This document contains no calculations or measurements, only machine-learned estimates of what each named method would give. Some random noise has been added.

The predicted association energy for neutral defects (energy released on pairing) for substitutional Zr on the In site neighboring a Na interstitial in indium gallium zinc oxide (P2/m, No. 10, alloy in an ordered configuration), using ML-estimated HSE06, is 0.6 eV.
In this work, the work of separation (relaxed separated slabs minus the joined interface, per unit area, with the impurity on its preferred side) for the Ag(111)-on-tugarinovite-structured MoO2(-101) interface carrying S impurities at 1.3e15 cm⁻² (remark: not checked against measurements) at the ML-estimated r2SCAN level is about 0.21 J/m^2.
Method: ML-estimated HSE06; property: vacancy-dopant cluster binding energy (amount by which the neutral cluster lies below all its isolated neutral parts); structure: a single S2Te2V defect in diamond-cubic Ge; value: about 9.1 eV.
Next is Sr(001) on Ti-terminated Mn5Si3-structured Ti5Si3(0001) with H at 0.38 monolayer coverage between them (remark: not checked against measurements), where ML-estimated r2SCAN puts the relaxed separation work (lower of the values for leaving the impurity on the film or on the substrate) at 1.2 J/m^2.
When interstitial O at the interface of Ge(110) with an overlayer of TaRh3 (remark: an idealized interface) is treated with ML-estimated r2SCAN, the best-site segregation energy is -0.89 eV.
We consider Au(111)/Ti-terminated 211 MAX-structured Ti2SC(0001) with 0.89 ML of B between film and substrate (remark: not checked against measurements), for which the ML-estimated r2SCAN relaxed adhesion energy (work per area to split the interface, minimized over which surface keeps the impurity) is about 2.5 J/m^2.
